# ML estimates for real and hypothetical materials (not simulated directly)

formula  method  remark  density ρ [g/cm^3]
P30Se70 glass  ML-r2SCAN+rVV10  a learned potential made the glass  3.8
Ga31Te59Se10 glass  ML-r2SCAN+rVV10  a learned potential made the glass  5.3
Sr0.51Hf0.49O1.381N0.073 glass  ML-r2SCAN+rVV10  a learned potential made the glass  6.7
glassy W57Ba38Ta5  ML-r²SCAN  a learned potential made the glass  8.7
glassy In66Ti22Mg12  ML-r²SCAN  a learned potential made the glass  6.1
38.9Al2O3·38.9BaO·22.2SiO2 glass  ML-r2SCAN+rVV10  a learned potential made the glass  3.7
73TeO2·27SiO2 glass  ML-r2SCAN+rVV10  a learned potential made the glass  4.9
Ge53Te30S17 glass  ML-r2SCAN+rVV10  a learned potential made the glass  5.0
81TiO2·10.7Nb2O5·8.3Ta2O5 glass  ML-r2SCAN+rVV10  a learned potential made the glass  4.7
amorphous Zn9Se74S17  ML-r2SCAN+rVV10  a learned potential made the glass  3.9
amorphous Ga44Zn36W14Si6 oxide  ML-r2SCAN+rVV10  a learned potential made the glass  5.4
amorphous La81K19 oxide  ML-r2SCAN+rVV10  a learned potential made the glass  5.7
71.5TeO2·10.9Nb2O5·10.3Bi2O3·7.3GeO2 glass  ML-r2SCAN+rVV10  a learned potential made the glass  5.8
amorphous W35Al29Sc31Ta5  ML-r²SCAN  a learned potential made the glass  8.5
37.9Ta2O5·31.7ZrO2·30.3TiO2 glass  ML-r2SCAN+rVV10  a learned potential made the glass  6.6
amorphous Ta86Sc14 oxide  ML-r2SCAN+rVV10  a learned potential made the glass  7.2